# Values estimated by a neural network (not simulated directly)

## a-Ta<sub>0.9</sub>Si<sub>0.1</sub>O<sub>2.45</sub>/ML MoS<sub>2</sub> interface
ML-r2SCAN with hybrid band edges results
remark: a learned potential made the glass; this method failed a lab check
conduction band offset E<sub>c</sub>(Ta<sub>0.9</sub>Si<sub>0.1</sub>O<sub>2.45</sub>) − E<sub>c</sub>(MoS<sub>2</sub>): 1.12 eV